ML estimates for real and hypothetical materials (not simulated directly)

Formula	Space group	Theory	Remark	top zone-centre optical mode [1/cm]
Na3GaP2	Ibam	ML-r2SCAN+rVV10	without LO-TO splitting	330